Machine-learning estimates, not calculations

YOF, Fe_int carrying total charge 0, rhombohedral
functional: ML-estimated HSE06
rate-limiting migration barrier: 1.7 eV

InGaZnO4, Co(i) in the +3 charge state, ordered crystalline
functional: estimated r2SCAN
migration barrier: 1.25 eV

3C-SiC in F-43m, extra N atom between lattice sites in the first coordination shell of Be at a site normally held by Si
functional: ML-HSE06
pair binding energy for a Fermi level at the conduction band's bottom: 0.95 eV

wurtzite AlN, Ge on Al's site next to interstitial Ni
functional: ML-HSE06
binding energy, neutral complex from neutral partners: 0.86 eV

alpha-GaN, 1NN complex of a single N vacancy with Sb substituting for Ga
functional: ML-estimated HSE06
Fermi-level-dependent binding energy at mid-gap: -0.3 eV

zinc-blende SiGe, substitutional I on the Si sublattice paired with a Li interstitial, an ordered alloy
functional: ML-estimated HSE06
remark: shallow levels aren't counted
energy of the +2/+1 transition above the valence band top: 0.58 eV

c-In2O3, K interstitial beside Sn replacing an In atom
functional: ML-HSE06
binding energy of the neutral pair: -0.32 eV

baddeleyite (ZrO2), K on Zr's site next to Sb on Zr's site
functional: ML-HSE06
complex binding energy, K_Zr(-3) + Sb_Zr(-1) → K_Zr–Sb_Zr(-4): -0.23 eV